Approximate values: calculated results with some random noise added.

The approximate HSE06 + SOC electron barrier from the first layer into the second for an AlN/Ga$_{0.1875}$Al$_{0.8125}$N heterostructure, pseudomorphic on Al$_{0.625}$Ga$_{0.375}$N(0001) is -0.4 eV.
The entry for a Ga$_{0.3125}$Al$_{0.6875}$Sb/Ga$_{0.125}$In$_{0.875}$As heterostructure, pseudomorphic on GaSb(001) records the approximate HSE06 + SOC electron barrier from the first layer into the second as -1.4 eV.
The electron barrier from the first layer into the second for a GaN/Al$_{0.75}$In$_{0.25}$N heterostructure, pseudomorphic on GaN(0001), according to approximate HSE06 + SOC, is -0.2 eV.
The approximate HSE06 + SOC prediction for the electron barrier from the first layer into the second of a Hg$_{0.1875}$Zn$_{0.8125}$S$_{0.9375}$Se$_{0.0625}$/Zn$_{0.5625}$Mg$_{0.4375}$S$_{0.625}$Te$_{0.375}$ heterostructure, pseudomorphic on ZnSe(001) is 0.55 eV.
Approximate HSE06 + SOC electron barrier from the first layer into the second for CdSe0.9375Te0.0625/ZnTe on ZnTe(001): 1.2 eV.
Evaluating the electron barrier from the first layer into the second for Al0.75Ga0.25N/In0.1875Al0.8125N on GaN(0001) with approximate HSE06 + SOC gives -0.9 eV.
